Surrogate-model predictions

| crystal | space group | system | method | remark | result |
|---|---|---|---|---|---|
| c-silicon | - | C_i-P_Si complex | estimated DFT-HSE06 | - | complex binding energy ((P_Si-C_i)[+] from P_Si[+] + C_i[0], positive means attraction) 0.42 eV |
| 4H-silicon carbide | No. 186 | Li_i-Ge_Si complex | ML-predicted DFT-HSE06 | shallow levels aren't counted | transition level ε(-/+) measured from the VBM 3.13 eV |
| monoclinic zirconium dioxide | - | H_i-In_Zr complex | estimated DFT-HSE06 | shallow levels aren't counted | transition level ε(0/+) measured from the VBM 0.38 eV |
| monoclinic hafnia | No. 14 | P_Hf-C_O complex | ML-estimated DFT-HSE06 | shallow levels aren't counted | transition level ε(3-/-) measured from the VBM 4.94 eV |
| wurtzite gallium(III) nitride | - | In_Ga-Hf_Ga complex | estimated DFT-HSE06 | - | complex binding energy (EF at midgap, positive means attraction) 0.02 eV |
| anatase titania | No. 141 | Li_i-C_O complex | ML-estimated DFT-HSE06 | - | complex binding energy ((C_O-Li_i)[5+] from C_O[4+] + Li_i[+], positive means attraction) -0.16 eV |
| alpha-Al2O3 | R-3c | B on Al's site next to Mg on Al's site | ML-estimated DFT-HSE06 | - | complex binding energy ((B_Al-Mg_Al)[2+] from B_Al[2+] + Mg_Al[0], positive means attraction) 0.72 eV |